Calculated results with some random noise added

Task: estimate the approximate HSE06 result for N on O's site next to a vacancy of O in monoclinic HfO2 (P21/c) (remark: the host may rearrange around N_O–v_O(+7); N_O–v_O(+7) may not be converged; N_O–v_O(+6) may not be converged).
Answer: transition level above valence band (+7/+6) 0.18 eV

Task: estimate the approximate HSE06 result for an Y atom occupying an Al site beside Si substituting for Al in α-Al2O3.
Answer: neutral complex dissociation energy 0.73 eV

Q: What does approximate HSE06 give for La at a Zr site paired with a Sr atom occupying a Hf site in HfZrO4 (Pc) (an ordered alloy) (remark: the host may rearrange around La_Zr–Sr_Hf(+2); the host may rearrange around La_Zr–Sr_Hf(+1))?
A: The transition level above valence band (+2/+1) is 0.22 eV.

Task: estimate the approximate HSE06 result for Zn occupying one Si site with a single C interstitial as its nearest neighbour in silicon (remark: Zn_Si–C_i(0) can rearrange into a lower defect; Zn_Si–C_i(0) has rearranged away from the named sites; the host may rearrange around Zn_Si–C_i(0); Zn_Si–C_i can rearrange into a lower defect).
Answer: neutral complex dissociation energy 2.1 eV

Q: What does approximate HSE06 give for Cl on C's site next to interstitial N in 4H-SiC?
A: The ε(0/-1) − E_V is 3.18 eV.

Q: What does approximate HSE06 give for substitutional C on the Ga site adjacent to one Al atom in place of a host Ga atom in wurtzite GaN?
A: The equilibrium binding energy at the conduction band's bottom is -0.06 eV.

Task: estimate the approximate HSE06 result for Mg on B's site next to a vacancy of N in c-BN (remark: v_N can rearrange into a lower defect).
Answer: defect-pair binding energy for Mg_B(-1) + v_N(+2) → Mg_B–v_N(+1) 3.7 eV

Q: What does approximate HSE06 give for Sn on C's site next to Sn on C's site in C (Fd-3m) (remark: Sn_C–Sn_C(+2) may not be converged)?
A: The binding energy (positive if they attract) (Sn_C(0) + Sn_C(0) + 2 h⁺ → Sn_C–Sn_C(+2)) is -1.33 eV.

Q: What does approximate HSE06 give for Hf on Si's site next to S on O's site in α-quartz SiO2 (P3221) (remark: Hf_Si–S_O(+3) may not be converged; the host may rearrange around Hf_Si–S_O(+2))?
A: The transition level above valence band (+3/+2) is 1.02 eV.

Q: What does approximate HSE06 give for the nearest-neighbour pair of a single S atom replacing N and S occupying one N site in wurtzite AlN (P63mc)?
A: The transition level above valence band (+2/+1) is 5.24 eV.